Surrogate-model predictions

* polar orthorhombic HfO2, Si substituting for Hf with B substituting for Hf as its nearest neighbour: ML-predicted HSE06 (remark: shallow levels aren't counted) -1/-3 charge-state transition energy above the VBM 5.11 eV